| formula | space group | case | functional | remark | result |
|---|---|---|---|---|---|
| Li2Zr3N4 | R3m | (10-17) surface | ML-r2SCAN | - | surface energy 1.29 J/m² |
| a-Ge0.15As0.09Te0.76 | - | - | an ML model of a learned potential | - | mass density ρm 5.41 g/cm3 |
| AcAg12C3I18 | I41md | - | ML-r2SCAN+rVV10 | - | ΔHf -0.24 eV atom⁻¹ |
| a-SiMgOxNy (Si:Mg = 94:6, O:N = 44:56) | - | - | ML-r2SCAN | a learned potential made the glass | dielectric constant κ (static) 6.92 |
| Si4Ni5Ge6O25 | I222 | - | ML-r2SCAN | without LO-TO splitting | highest phonon wavenumber at q = 0 (without LO–TO splitting) 1018 cm-1 |
| K4SrTe3 | I4/mcm | - | ML-r2SCAN+rVV10 | - | B0 17.6 GPa |
| MgCrO4 | I4_1/amd | (100) surface, from the bulk band edges | ML-HSE06 | - | ionisation energy 9.14 eV |
| TiCrSi4 | P2 | - | ML-r2SCAN | - | ΔHf -0.33 eV atom⁻¹ |
| Zn4In2Si3P2N12 | Pc | (010) surface | ML-r2SCAN | - | ionisation energy 5.16 eV |
| crystalline Ti3Ir/ZrO2 interface | - | - | ML-r2SCAN | a learned potential made the glass; this method failed a lab check | Φm,eff 3.65 eV |
| Sr8PdNi2 | C2/m | - | ML-r2SCAN+rVV10 | - | plasma energy 2.01 eV |
| Tb3Er4Ni3As6Pt5 | Fddd | - | ML-r2SCAN | - | ΔHf -1.27 eV atom⁻¹ |